Machine-learning estimates:

Compound & Symmetry & Theory & Electron effective mass m* [m_e] \\
\hline
Na$_3$CdGeP$_2$S$_8$O$_6$ & C2/m & ML-DFT (r2SCAN) & 6 \\
Rb$_4$SnTe$_3$S$_6$ & P2$_1$/c & ML-r2SCAN+rVV10 & 1.2 \\